Estimates, from a fitted model

Columns: ML-estimated lattice constant a [Angstrom]; ML-estimated thermal conductivity [W/(m K)]; ML-estimated bulk modulus [gigapascals]
Ga1 Ta2 Zr3 (P6₃/mmc), 5.111, 12.4, 130
Cl1 Dy1 F1 (R3̄m), 3.829, 2.12, 43
CuIr₁.₁Cr₀.₉S₄ (Fd3̄m), 9.89, 2.58, 100
O₅Cu₁.₉Ge₁.₁ (P6₃/mcm), 6.079, 6.6, 69
C1 Cs1 F1 Mg1 O3 (P6̄m2), 5.325, 1.54, 57
NiSn2 (Pa-3), 6.176, 51, 100
Cl2 Cu3 H6 Mg1 S6 (P3̄m1), 6.72, 1.22, 29
B2 C1 Co2 Nd1 (I4/mmm), 3.638, 22.3, 180